Compound & Symmetry & Case & Functional & Surface energy σ [J/m^2] \\
\hline
La$_4$Ge$_3$S$_{12}$ & R3c, #161 & (11$\bar{2}$0) surface plane & ML-r2SCAN meta-GGA & 0.55 \\
NbHg$_2$MgSe$_3$N$_3$ & R3, #146 & (01$\bar{1}$5) surface plane & ML-r2SCAN meta-GGA & 0.32 \\